Neural-network predictions for materials that may not exist (not simulated directly):

When AlAs0.5625P0.4375/Al0.0625Ga0.9375As on In0.125Ga0.875As(001) is calculated with ML-HSE06+SOC, the estimated Eg(AlAs₀.₅₆₂₅P₀.₄₃₇₅) is 1.82 eV.